compound; symmetry; system; theory; surface energy per unit area [J/m2]
Sr2CuCaO3S; P4/nmm; (001) surface; ML-r²SCAN; 0.58
Y3Pt4Ga7; Immm; (100) surface; ML-r²SCAN; 1.34
Sc2MgSiC(104) slab; P4/mmm; -; ML-r²SCAN; 1.64
Mg4Ga7Ag15Pt5(121) slab; Pmmm; -; ML-r2SCAN+rVV10; 1.22